Properties predicted by machine learning for possibly hypothetical materials

Ba2(C3O3N3)(OCN) in #21 by ML-r2SCAN+U -> conduction-band effective mass 1.7 mₑ
TbZn2 in #191, interchange of one Zn atom and one Tb atom, charge: 0 by ML-r2SCAN meta-GGA -> site-exchange energy for two neighboring atoms 2.8 eV
Ba2InAsTe2 in #62 by ML-r2SCAN+rVV10 -> E_f -1.4 eV atom⁻¹
Ge0.96875Sn0.03125/Si0.25Ge0.75 on In0.5625Ga0.4375P(110) by ML-HSE06 + spin-orbit coupling (remark: this method failed a lab check) -> conduction band offset (second layer relative to the first layer) 0.0 eV
ordered Al0.5In0.5AgTe2 in #4 by ML-r2SCAN meta-GGA -> directionally averaged lattice thermal conductivity κl at 300 K for a monoisotopic composition (Peierls–Boltzmann equation, r2SCAN) 1.1 W m-1 K-1
ordered ZrSn0.125Si0.875 in #2, (1-11) surface plane by ML-r2SCAN meta-GGA -> workfunction 4.1 eV
BPSe3 in #147 by ML-r2SCAN+rVV10 -> bulk elastic modulus 22 GPa
Cu2GeOS2 in #36, (010) surface plane by ML-r2SCAN+rVV10 -> γ_surf 0.5 J/m^2
a-Al2O3/largely disordered LaW interface by ML-r2SCAN meta-GGA (remark: a learned potential made the glass; this method failed a lab check) -> WF_eff 3.2 eV
BaTe2 in I4/mcm, (100) surface by ML-r2SCAN meta-GGA -> γ_surf 0.4 J/m^2
cubic calcium(100) with an orthorhombic strontium hydride (100) overlayer by ML-r2SCAN+rVV10 (remark: this method failed a lab check) -> work of separation (WoS) 0.9 J/m^2
interface of InAs1−xPx (x = 0.875) with GaAs1−xSbx (x = 0.9375) on GaAs0.0625Sb0.9375(001) by ML-HSE06 + spin-orbit coupling (remark: this method failed a lab check) -> conduction band offset (second layer relative to the first layer) 0.4 eV
nickel disilicide (111)/1L molybdenum disulfide contact by ML-r2SCAN+rVV10 -> energy per unit area to separate the interface into unrelaxed slabs 0.4 J/m^2
C10H18O4Pb in #2 by ML-r2SCAN+U and HSE06 -> electronic dielectric constant 2.7
Zr8Co2Rh in #12 by ML-r2SCAN meta-GGA -> bulk elastic modulus 111 GPa
NaCuHfSe3 in Pnma by ML-r2SCAN meta-GGA -> predicted band gap 0.6 eV